Estimates for ideal, clean interfaces

According to ML-r2SCAN+rVV10, the LiZn (111) (Fd-3m)/TiRu (111) (Pm-3m) interface has an ideal work of separation (W_sep) of 3.65 J/m2.
At the ML-r2SCAN+rVV10 level, the ScGe (001) (Cmcm)/CaPtF6 (01-12) (R-3) interface (remark: this method failed a lab check: work of separation) shows an ideal work of separation (W_sep) of 3.86 J/m2.